Estimated by a model fitted to DFT

compound	functional	work of interfacial separation [J/m²]
Cmcm TaB(010) on Fm-3m ZrB12(111)	ML-estimated r²SCAN+rVV10	6.13
P4/nmm HfSiS(001) on Pm-3m Ni3Si(111)	ML-estimated r²SCAN+rVV10	1.36